Estimates for ideal, clean interfaces

Fd-3m YIr2(100) on I-4 ZnAl2Te4(100); surrogate r²SCAN+rVV10 (remark: this method failed a lab check: work of separation); work of separation W_sep 2.27 J m⁻²
tetragonal La2BiO2(101) on an orthorhombic ScSi(001) substrate; surrogate r²SCAN+rVV10; work of separation W_sep 1.42 J m⁻²
cubic LuIr2(110) on an orthorhombic CaTi2O4(001) substrate; surrogate r²SCAN+rVV10; work of separation W_sep 2.23 J m⁻²
HfSiO4(100) with a CuZn(110) overlayer; surrogate r²SCAN+rVV10 (remark: this method failed a lab check: a work of adhesion's change between two substrates); work of separation W_sep 0.82 J m⁻²
La-terminated La2SiO5(010) with a Re(0001) overlayer; surrogate r²SCAN+rVV10 (remark: this method failed a lab check: a work of adhesion's change between two substrates); work of separation W_sep 1.19 J m⁻²
Pm-3m VIr3(111) on Pm-3m YbIn(110); surrogate r²SCAN+rVV10; work of separation W_sep 3.33 J m⁻²
rhombohedral Bi2GeTe4(0001) on a rhombohedral PrAlO3(01-12) substrate; surrogate r²SCAN+rVV10; work of separation W_sep 0.58 J m⁻²
trigonal Hf2N2S(0001) on an InSe(0001) [P6_3/mmc] substrate; surrogate r²SCAN+rVV10; work of separation W_sep 0.26 J m⁻²
orthorhombic YGe(111) on a tetragonal VNi3(001) substrate; surrogate r²SCAN+rVV10; work of separation W_sep 3.22 J m⁻²
orthorhombic Hf3AlN(001) on a rhombohedral NaTmS2(0001) substrate; surrogate r²SCAN+rVV10 (remark: this method failed a lab check: work of separation); work of separation W_sep 1.32 J m⁻²
NiSi(111) with an Al(001) overlayer; surrogate r²SCAN+rVV10 (remark: this method has passed no lab check, and failed one on pairs that react); work of separation W_sep 2.73 J m⁻²
Pm-3m Sc3InN(100) on Pm-3m Ni3Si(100); surrogate r²SCAN+rVV10; work of separation W_sep 3.88 J m⁻²
cubic ZrRh3(100) on a rhombohedral Pd20Te7(01-12) substrate; surrogate r²SCAN+rVV10; work of separation W_sep 3.54 J m⁻²
tetragonal ZrSiSe(001) on a hexagonal Nd(0001) substrate; surrogate r²SCAN+rVV10; work of separation W_sep 1.56 J m⁻²
Fm-3m Au(110) on P6/mmm LaGa2(10-12); surrogate r²SCAN+rVV10; work of separation W_sep 2.94 J m⁻²
Fm-3m ThSe(100) on Fm-3m Pt(100); surrogate r²SCAN+rVV10; work of separation W_sep 3.97 J m⁻²
cubic TiRe(110) on a cubic TiIr3(110) substrate; surrogate r²SCAN+rVV10; work of separation W_sep 5.8 J m⁻²
cubic TmAu(100) on a tetragonal Fe2B(101) substrate; surrogate r²SCAN+rVV10; work of separation W_sep 3.38 J m⁻²
LiGaO2(100) with a CoAl(110) overlayer; surrogate r²SCAN+rVV10 (remark: this method failed a lab check: a work of adhesion's change between two substrates); work of separation W_sep 1.98 J m⁻²
W(100) [Pm-3n] on an orthorhombic W2C(111) substrate; surrogate r²SCAN+rVV10; work of separation W_sep 5.58 J m⁻²
trigonal Mg3Sb2(0001) on a tetragonal AlInP2(100) [zincblende (110)] substrate; surrogate r²SCAN+rVV10; work of separation W_sep 1 J m⁻²
cubic Co(111) on a tetragonal MgF2(110) substrate; surrogate r²SCAN+rVV10 (remark: this method failed a lab check: work of separation); work of separation W_sep 0.61 J m⁻²
rhombohedral Sb(0001) on an orthorhombic ZrSi2(021) substrate; surrogate r²SCAN+rVV10; work of separation W_sep 0.8 J m⁻²
monoclinic Pd7Se2(001) on a cubic YB6(110) substrate; surrogate r²SCAN+rVV10; work of separation W_sep 3 J m⁻²
Pm-3m LaSn3(110) on P213 OsSi(110); surrogate r²SCAN+rVV10 (remark: this method failed a lab check: work of separation); work of separation W_sep 2.72 J m⁻²
tetragonal KAgO(110) on a monoclinic GdTaO4(010) substrate; surrogate r²SCAN+rVV10; work of separation W_sep 0.52 J m⁻²
cubic NbC(100) on a tetragonal TaTe4(110) substrate; surrogate r²SCAN+rVV10; work of separation W_sep 0.54 J m⁻²
Ce(111) on AlN(11−20) (wurtzite structure); surrogate r²SCAN+rVV10 (remark: this method failed its lab check); work of separation W_sep 2.28 J m⁻²
cubic Na(110) on a cubic MgAg(110) substrate; surrogate r²SCAN+rVV10; work of separation W_sep 1.03 J m⁻²
orthorhombic ZrSi2(021) on a rhombohedral PtCoO2(01-12) substrate; surrogate r²SCAN+rVV10; work of separation W_sep 2.49 J m⁻²
W(110) [Im-3m] on a rhombohedral RbPrSe2(10-11) substrate; surrogate r²SCAN+rVV10 (remark: this method failed a lab check: work of separation); work of separation W_sep 1.1 J m⁻²
cubic YZn(100) on a hexagonal Tm(0001) substrate; surrogate r²SCAN+rVV10; work of separation W_sep 2.65 J m⁻²